Estimates, from a fitted model

The ML-estimated band-gap energy of InO2 is 3.09 eV (room temperature).

The ML-estimated stiffness coefficient C33 of Dy0.8Er0.2 is 80 GPa (room temperature).

The ML-estimated electrical resistivity of Ba2Sn2Al is 260 μΩ·cm (room temperature).

The ML-estimated low-frequency dielectric constant of Ba3LaPrP4O16 is 9.4 (room temperature).

The ML-estimated thermal conductivity λ of Ca0.9Sr0.1F2 is 10.0 W m⁻¹ K⁻¹ (room temperature).

The ML-estimated elastic stiffness c_44 of BaTi0.46Si0.54O3 is 53 GPa (room temperature).

The ML-estimated enthalpy of formation of Mo2GeC is -0.12 eV/atom (room temperature).

The ML-estimated band-gap energy of RbSc(SO4)2 is 6.87 eV (room temperature).

The ML-estimated band-gap energy of CuGa0.9Cr0.1Te2 is 1.00 eV (room temperature).

The ML-estimated band-gap energy of Cs3NbS3.97Se0.03 is 3.51 eV (room temperature).

The ML-estimated band-gap energy of Ga4Pb0.7Sr0.3S7 is 3.04 eV (room temperature).

The ML-estimated band-gap energy of ErNi0.96Sb0.99O0.01 is 0.21 eV (room temperature).

The ML-estimated band-gap energy of Mn3Sb2Te2S4 is 1.45 eV (room temperature).

The ML-estimated lattice constant of Pb2Sc0.5Nb1.5O6 (R3m, rhombohedral) is 4.465 Å (room temperature).

The ML-estimated enthalpy of formation of Ba2Cu is -0.01 eV/atom (room temperature).

The ML-estimated band-gap energy of KPrSiSe4 is 2.91 eV (room temperature).